Rough figures, taken from calculations and perturbed at random.

If you need the shift of the electron barrier for In for Ge in plane 3 (site 3, with 2 Ge and 2 Si as neighbours) at a contact of amorphous Ti0.50(Si,Ge)0.50 on Si0.5Ge0.5, sample 10, approximate r²SCAN (VASP, unrelaxed, k points: 4, spin orbit: False) gives about 0.24 eV.
The approximate r²SCAN prediction for the segregation energy (from the interior of Si0.25Ge0.75) of interstitial bromine at the interface of germanium grown on (001)-oriented Si₀.₂₅Ge₀.₇₅ (0.79×10¹⁴ per cm²) (remark: the alloy is an ordered stand-in) is about 0.0 eV.
System: the S_{O}-Ta_{Hf} associate in m-hafnium(IV) oxide (remark: a level of S_O–Ta_Hf may be missing); functional: approximate r²SCAN; transition level above valence band (+1/0): about 3.71 eV.
Evaluating the migration barrier (in all three dimensions) for Nb migration by the vacancy mechanism in Ru (P63/mmc, hcp, on Ru's site, paired with a vacancy of Ru) with approximate r²SCAN gives about 2.0 eV.
The approximate dielectric-dependent hybrid + SOC functional places the hole barrier from the first layer into the second for the junction between BiLuO₃ and Pb₀.₅Ba₀.₅ZrO₃ grown on Ba₀.₅Pb₀.₅ZrO₃(001) at 0.28 eV.
Note that the approximate r²SCAN activation energy of diffusion for the Mn–vacancy pair moving on the Al sublattice in aluminium is about 2.79 eV.
The approximate r²SCAN functional places the segregation energy (from the interior of Ge) for Bi in place of Ge or Si at the interface of Ge on Si(110) (1.59×10¹⁴ per cm²) at 0.0 eV.
When C in place of Ge at the interface of GaAs on Ge(001) (1.55×10¹⁴ per cm²) is treated with approximate r²SCAN, the energy relative to the main interface site (in place of Ge, in the first atomic layer of Ge) is about 0.83 eV.
Q: What is the approximate HSE transition level above valence band (+2/+1) for C on N's site next to Si on Al's site in wurtzite AlN (P63mc)? A: 0.2 eV.
System: the C_{N}-Mg_{Al} associate in aluminium nitride (remark: C_N–Mg_Al(+5) can rearrange into a lower defect; C_N–Mg_Al(+5) may not be converged; C_N(+5) may not be converged); functional: approximate HSE; binding energy (positive if they attract) (Fermi level at the valence band's top): 3.06 eV.
At the approximate HSE06 (Ansatz, unrelaxed) level, the segregation energy from the bulk for P substituting for Si in plane 3 (site 1, 4 Si neighbors) at the a-Ti₀.₃₃Si₀.₆₇/Si interface, sample 2 is -0.5 eV.
